Estimates, from a fitted model

# ML-estimated forbidden gap [eV]; ML-estimated ΔH_f [eV per atom]; ML-estimated Debye temperature Θ_D [K]; ML-estimated bulk modulus K [GPa]
Ca₂ScSe₆Sb, 1.20 -1.44 232 45.7
Te6CBr6 [Pbcm], 1.47 -0.12 126 14.3
SrH6I2O11, 3.74 -1.02 303 35.0
monoclinic EuRbSi₂O₆ [C2/c, no. 15], 3.27 -3.14 362 65
K2Hg3Se4, 1.86 -0.67 137 24.0
Tb₃Si₂S₈Cl, 2.93 -1.73 290 58
O₂Pt₀.₇₃Sn₀.₂₇, 1.87 -0.97 436 244
Ca0.9Hg0.1CuO3, 1.08 -1.58 463 124
Na₄Mn₃Br₂O₈, 1.93 -1.89 316 41.5
BaPrCu₀.₇₅Tl₀.₂₅S₃, 2.05 -1.91 250 53
GaAs₀.₉₈Bi₀.₀₂, 1.22 -0.39 335 73
monoclinic Na₂MgSnS₄ [Pc, no. 7], 2.85 -1.17 242 28.5
Co₀.₀₆Ni₀.₉₄S, 0.49 -0.50 383 107
cubic HBr₀.₁₅Cl₀.₈₅ [Fm3̄m, no. 225], 7.48 -0.61 168 7.0
Fe₄Sb₂I₃, 1.13 -0.18 168 27.8
Te₂P₂IO₉, 3.50 -1.69 299 41.3
MnHgSbTe₄, 0.55 -0.27 143 31.5
Cs₄SbPb₂Br₁₅, 2.23 -1.27 108 11.4
Si₃BiIO₇, 3.68 -2.46 307 44.8
EuGa₂Te₃.₆Se₀.₄, 1.27 -0.94 176 29.4
Y3SbO7, 4.85 -3.32 534 161
MgK₂SnS₄, 3.04 -1.25 232 22.5
Ag3Te2Pd, 0.24 -0.18 146 63
trigonal EuMg₂As₂ [P3̄m1, no. 164], 1.17 -1.11 305 48.9
Zr₀.₉₇Ba₀.₀₃O₂, 5.43 -3.81 565 173
EuKSe₄Si, 1.45 -1.34 170 25.8
GdS0.9Se0.1I, 3.23 -2.02 171 30.2
Tl₂Co₃PtO₆, 1.36 -0.99 255 100
Nd2GeSbTe8, 0.42 -0.77 174 38.1
PrTmO3, 5.35 -3.85 403 154
Ag₃SBr₀.₇₆I₀.₂₄, 1.06 -0.23 140 44.6
BaYGe4N7, 3.46 -0.69 501 146